Estimates for ideal, clean interfaces

With ML-r2SCAN+rVV10, we obtain for I4/mmm MoSi2(110) on P42/mnm RuO2(101) a work of separation (WoS) of 2.88 J/m².
Calculations on a film of LaCu<sub>2</sub> (0001) on AgAlTe<sub>2</sub> (101) with ML-r2SCAN+rVV10 (remark: this method failed a lab check: work of separation) yield a work of separation (WoS) of 1.49 J/m².
With ML-r2SCAN+rVV10, we obtain for a film of Fe<sub>2</sub>B (001) on Ni (100) a work of separation (WoS) of 5.48 J/m².
Calculations on a film of Ir<sub>3</sub>Si (001) on Ti<sub>9</sub>Se<sub>2</sub> (100) with ML-r2SCAN+rVV10 yield a work of separation (WoS) of 5.99 J/m².
Calculations on a film of Ta<sub>3</sub>Al<sub>2</sub>C (100) on Ca<sub>2</sub>Sn (100) with ML-r2SCAN+rVV10 (remark: this method failed a lab check: work of separation) yield a work of separation (WoS) of 2.04 J/m².
With ML-r2SCAN+rVV10, we obtain for a film of rhombohedral Ga<sub>2</sub>O<sub>3</sub> (01-12) on HfSe<sub>3</sub> (001) a work of separation (WoS) of 0.39 J/m².
Calculations on Ga (010) deposited on In<sub>2</sub>O<sub>3</sub> (11−20) (corundum structure) with ML-r2SCAN+rVV10 (remark: this method failed a lab check: a work of adhesion's change between two substrates) yield an interfacial cleavage energy of 1.65 J/m².
Calculations on a film of ZnO (10-10) on MnF<sub>2</sub> (110) with ML-r2SCAN+rVV10 yield a work of separation (WoS) of 0.87 J/m².
With ML-r2SCAN+rVV10, we obtain for a film of FePt (101) on CdTe (110) (remark: this method failed a lab check: work of separation) a work of separation (WoS) of 1.23 J/m².
Calculations on a film of As (0001) on RbTbSe<sub>2</sub> (10-11) with ML-r2SCAN+rVV10 (remark: this method failed a lab check: work of separation) yield a work of separation (WoS) of 0.24 J/m².
With ML-r2SCAN+rVV10, we obtain for a film of RbAgO (101) on monoclinic HfZrO<sub>4</sub> (102) [ferroelectric hafnia (210)] a work of separation (WoS) of 1.1 J/m².
Calculations on a film of Co<sub>2</sub>Al<sub>9</sub> (001) on CaCl<sub>2</sub> (100) with ML-r2SCAN+rVV10 (remark: this method failed a lab check: work of separation) yield a work of separation (WoS) of 0.42 J/m².
With ML-r2SCAN+rVV10, we obtain for a film of Cu<sub>2</sub>ZnSnSe<sub>4</sub> (100) on LiF (100) a work of separation (WoS) of 0.11 J/m².
With ML-r2SCAN+rVV10, we obtain for Pbcn Rh2O3(010) on P63/mmc LiO(11-20) a work of separation (WoS) of 2.29 J/m².
With ML-r2SCAN+rVV10, we obtain for a film of NbAu<sub>2</sub> (11-20) on AuZn (111) a work of separation (WoS) of 2.74 J/m².
Calculations on a film of Ir (111) on ScGe<sub>2</sub> (010) with ML-r2SCAN+rVV10 yield a work of separation (WoS) of 4 J/m².
Calculations on a film of GaSe (0001) (P6<sub>3</sub>/mmc) on NaF (100) with ML-r2SCAN+rVV10 yield a work of separation (WoS) of 0.24 J/m².
Calculations on a film of NbRh<sub>3</sub> (110) on YScO<sub>3</sub> (100) with ML-r2SCAN+rVV10 (remark: this method failed a lab check: work of separation) yield a work of separation (WoS) of 2.36 J/m².
Calculations on a film of HfN (100) on Y<sub>6</sub>WO<sub>12</sub> (10-11) with ML-r2SCAN+rVV10 (remark: this method failed a lab check: work of separation) yield a work of separation (WoS) of 1.91 J/m².
Calculations on Ir (111) deposited on CoSi<sub>2</sub> (110) (fluorite structure) with ML-r2SCAN+rVV10 (remark: this method has passed no lab check, and failed one on pairs that react) yield an interfacial cleavage energy of 4.49 J/m².
With ML-r2SCAN+rVV10, we obtain for a film of Bi (0001) on OsP<sub>2</sub> (001) (remark: this method failed a lab check: work of separation) a work of separation (WoS) of 1.05 J/m².
With ML-r2SCAN+rVV10, we obtain for a film of Mo<sub>2</sub>N (101) on TiB (001) a work of separation (WoS) of 5.23 J/m².
Calculations on I-43d Y2C3(100) on P-4m2 InGaP2(112) [zincblende (110)] with ML-r2SCAN+rVV10 (remark: this method failed a lab check: work of separation) yield a work of separation (WoS) of 1.5 J/m².
With ML-r2SCAN+rVV10, we obtain for a film of Zr<sub>5</sub>Ge<sub>3</sub> (0001) on In (001) a work of separation (WoS) of 2.36 J/m².
Calculations on P63mc CdS(0001)A on R-3m RbLuSe2(0001) with ML-r2SCAN+rVV10 yield a work of separation (WoS) of 0.34 J/m².
Calculations on a film of Ru<sub>2</sub>Si (010) on TiIr<sub>3</sub> (110) with ML-r2SCAN+rVV10 yield a work of separation (WoS) of 5.21 J/m².
Calculations on a film of YNi<sub>2</sub> (111) on Zr<sub>2</sub>Ni (110) with ML-r2SCAN+rVV10 yield a work of separation (WoS) of 4.23 J/m².
With ML-r2SCAN+rVV10, we obtain for a film of WC (10-10) on BaMoO<sub>4</sub> (001) (remark: this method failed a lab check: work of separation) a work of separation (WoS) of 0.49 J/m².
Calculations on C2/m HgCdO2(11-1) on I4/mcm SrS2(100) with ML-r2SCAN+rVV10 yield a work of separation (WoS) of 0.99 J/m².
Calculations on a film of Sb<sub>2</sub>Te (0001) on Cs<sub>2</sub>O (0001) with ML-r2SCAN+rVV10 (remark: this method failed a lab check: work of separation) yield a work of separation (WoS) of 0.39 J/m².
With ML-r2SCAN+rVV10, we obtain for a film of ZrGe<sub>2</sub> (010) on ScPd<sub>3</sub> (110) a work of separation (WoS) of 3.45 J/m².
Calculations on P213 PtAl(110) on Fm-3m KI(110) with ML-r2SCAN+rVV10 (remark: this method failed a lab check: work of separation) yield a work of separation (WoS) of 0.61 J/m².